At the ML-DFT (r2SCAN) level, the sodium dysprosium oxide NaDyO2 [#62] shows a high-frequency dielectric constant of 3.37.
At the ML-DFT (r2SCAN) level, AsNaSSe [#9] shows an optical dielectric constant calculated with r2SCAN of 6.75.
According to ML-DFT (r2SCAN), the cesium osmium oxide Cs3OsO4 [#139] has a high-frequency dielectric constant of 3.70.
At the ML-hybrid DFT (HSE06) level, C2O6SrZn [#148] shows a high-frequency dielectric constant of 2.74.
At the ML-hybrid DFT (HSE06) level, Ca5Cr5O40S6Se4 [#119] shows a high-frequency dielectric constant of 2.90.
According to ML-hybrid DFT (HSE06), O3S2Sc2Se2Te3 [#14] has a high-frequency dielectric constant of 10.2.
At the ML-hybrid DFT (HSE06) level, Ca2Na3O3PaSe3 [#20] shows a high-frequency dielectric constant of 4.27.
According to ML-DFT (r2SCAN), As6Be4Cs2Pa2Te [#4] has an optical dielectric constant calculated with r2SCAN of 9.2.
According to ML-PBE0, B3Ga3O10S2Tm2 [#167] has a high-frequency dielectric constant of 3.38.
According to ML-DFT (r2SCAN), CsAg3S2 [C2/m] has a high-frequency dielectric constant of 6.42.
According to ML-DFT (r2SCAN), Mg9Ti2Ir3N2O19 [R-3] has an optical dielectric constant calculated with r2SCAN of 6.87.
At the ML-DFT (r2SCAN) level, V2SiBi2WO12 [P21/c] shows a high-frequency dielectric constant of 5.60.
According to ML-hybrid DFT (HSE06), C2H6O2N4 [#14] has a high-frequency dielectric constant of 2.67.
According to ML-DFT (r2SCAN), ThWO4(TeO3) [P21/c] has an optical dielectric constant calculated with r2SCAN of 4.55.
At the ML-DFT (r2SCAN) level, the cadmium beryllium telluride Cd3BeTe4 [#121] shows an optical dielectric constant calculated with r2SCAN of 7.44.
At the ML-DFT (r2SCAN) level, scandium sesquitelluride (Sc2Te3) [#167] shows an optical dielectric constant calculated with r2SCAN of 12.1.
At the ML-hybrid DFT (HSE06) level, the lithium calcium tin oxide Li2CaSnO4 [#121] shows a high-frequency dielectric constant of 3.17.
At the ML-hybrid DFT (HSE06) level, the calcium gallium aluminum oxide CaGaAlO4 [#91] shows a high-frequency dielectric constant of 3.22.
According to ML-r2SCANh, Hf7MoO56P16 [#1] has a high-frequency dielectric constant of 2.64.
According to ML-hybrid DFT (HSE06), CuZrF6·4H2O [#14] has a high-frequency dielectric constant of 2.19.
At the ML-hybrid DFT (HSE06) level, the lithium iron hydride Li5Fe2H9 [#140] shows a high-frequency dielectric constant of 4.23.
According to ML-hybrid DFT (HSE06), La2O13SiSnSr6 [#8] has a high-frequency dielectric constant of 3.36.
At the ML-hybrid DFT (HSE06) level, La2(SeO3)3 [Pnma] shows a high-frequency dielectric constant of 3.44.
At the ML-DFT (r2SCAN) level, Cl4FeTe3 [#140] shows an optical dielectric constant calculated with r2SCAN of 6.54.
At the ML-DFT (r2SCAN) level, the praseodymium magnesium phosphide PrMg3P3 [#194] shows a high-frequency dielectric constant of 8.6.
According to ML-DFT (r2SCAN), the barium calcium gold oxide BaCaAu4O12 [#15] has an optical dielectric constant calculated with r2SCAN of 5.30.
According to ML-r2SCAN+U and HSE06, the calcium molybdenum manganese oxide CaMoMnO4 [#107] has a high-frequency dielectric constant of 5.23.
According to ML-hybrid DFT (HSE06), the cesium copper sulfide CsCu3S2 [#164] has a high-frequency dielectric constant of 4.39.
At the ML-hybrid DFT (HSE06) level, Na2ZnGeO4 [Pmn21] shows a high-frequency dielectric constant of 2.75.
According to ML-hybrid DFT (HSE06), Na4PbO4 [P-1] has a high-frequency dielectric constant of 3.00.
At the ML-hybrid DFT (HSE06) level, C6H6CaI2N2O [#7] shows a high-frequency dielectric constant of 3.00.
At the ML-hybrid DFT (HSE06) level, zinc aluminum selenide (ZnAl2Se4) [#76] shows a high-frequency dielectric constant of 5.62.